Surrogate-model predictions

| Compound | Symmetry | Case | Method | Remark | Result |
|---|---|---|---|---|---|
| zinc-blende gallium arsenide | #216 | Lu_Ga-As_Ga complex | ML-estimated HSE06 hybrid DFT | shallow levels aren't counted | (2+/+) level relative to the valence band maximum 0.47 eV |
| bixbyite yttria | - | Sc_Y-Ga_Y complex | ML-predicted HSE06 hybrid DFT | shallow levels aren't counted | (+/0) level relative to the valence band maximum 0.79 eV |